# Neural-network predictions for known or invented materials (not calculations)

Ca8AuAs5 (I-4) / ML-r²SCAN+rVV10 / electron mass parallel to the c-axis 2.17 m_e